These calculated values have been blurred a little, so none is exact

## monoclinic HfO2, first-neighbour pair formed by the N_i defect and the S_O substitutional defect
approximate HSE06 results
remark: S_O–N_i(+8) may not be converged; S_O–N_i(+6) may not be converged; S_O–N_i can rearrange into a lower defect; a level of S_O–N_i may be missing
+8/+6 charge-state transition energy above the VBM: 0.18 eV